Estimated by a model fitted to DFT

Compound	Functional	Work of separation [J/m²]
Im-3m Ta(100) on Fd-3m LuRh2(100)	estimated r2SCAN+rVV10	5.07
Pm-3m TlBr(110) on P63/mmc WS2(0001)	estimated r2SCAN+rVV10	0.33
Fm-3m Ac(111) on Pnnm Zr2Se(100)	estimated r2SCAN+rVV10	1.68
B13C2 (01-15) on an Au (100) substrate	estimated r2SCAN+rVV10	2.59
Ca2SnO4 (010) on an ilmenite-type CaSnO3 (0001) substrate	estimated r2SCAN+rVV10	1.15
Tm (0001) on a Pt2B (0001) substrate	estimated r2SCAN+rVV10	4.64
Pnnm CrB4(100) on P4/mmm TaRu(110)	estimated r2SCAN+rVV10	6.3
I4/mcm Hf2Ge(101) on P4/mbm YB4(110)	estimated r2SCAN+rVV10	3.54
In (101) on a SrHg (111) substrate	estimated r2SCAN+rVV10	1.33
I4/mcm SrS2(001) on F-43m BP(100)	estimated r2SCAN+rVV10	2.87
I4/mcm Zr2Si(211) on P6/mmm YbSi2(11-20)	estimated r2SCAN+rVV10	2.39
LiCl (100) on a LiF (100) substrate	estimated r2SCAN+rVV10	0.21